* hexagonal gallium selenide (GaSe) (space group P6̄m2, No. 187), C-on-Se substitution (C_{Se}), in the growth that favours it most: ML-r2SCAN+rVV10 with HSE06 band edges (remark: further charges may be stable) formation energy with Fermi level in mid gap 2.61 eV
* trigonal Cu₃SiSbP₂O₁₂ (011̄1) surface (space group P3m1, No. 156): ML-r2SCAN+U surface energy 0.55 J/m2